I1 Se8 Si2 Y3 [C2/c], at 300 K
functional: ML-DFT-r2SCAN
isotopically pure lattice thermal conductivity: 0.58 W m⁻¹ K⁻¹

B4 Mg1 S7 [Pmn21], at 300 K
functional: ML-DFT-r2SCAN
isotopically pure lattice thermal conductivity: 8.0 W m⁻¹ K⁻¹